Machine-learning estimates, not calculations

surrogate r2SCAN gives Y on Be moving with a neighbouring V_Be in charge state -1 in BeO in P63mc (wurtzite) a diffusion barrier of 2.46 eV.